crystal & space group & functional & total magnetic moment per atom [μB/atom] \\
\hline
P$_3$IrN$_4$ & Pmc2$_1$, #26 & ML-r²SCAN & 0.000 \\